Surrogate-model predictions

Task: estimate the surrogate r2SCAN+rVV10 result for ZrTe5(010) deposited on Rb2PtS2(011) (remark: this method failed a lab check: work of separation).
Answer: interface separation energy 0.3 J m⁻²

Task: estimate the surrogate r2SCAN+rVV10 result for TaSi2(10-10) deposited on CaTe(100) (remark: this method failed a lab check: work of separation).
Answer: interface separation energy 1 J m⁻²

Q: What does surrogate r2SCAN+rVV10 give for CrB4(001) deposited on HgIn(01-12)?
A: The interface separation energy is 1.8 J m⁻².

Q: What does surrogate r2SCAN+rVV10 give for NiSb(10-10) deposited on NiB(111)?
A: The interface separation energy is 1.3 J m⁻².